compound	space group	system	functional	remark	(0/−1) thermodynamic transition level above the valence band edge [eV]
Ag1 Cd1 Cu1 Se4 Si1	#82	V$_\text{Ag}$	ML-HSE06	further charges may be stable	0.06
cubic perovskite strontium metasilicate	-	Au$_\text{Sr}$	ML-HSE06	further charges may be stable	2.24
YOF (yttrium oxyfluoride)	#129	La$_\text{Y}$	ML-DD-RSH-CAM	further charges may be stable	7.39
GaAs	P63mc	Mg on Ga's site	ML-r²SCAN with HSE06 band edges	further charges may be stable	0.03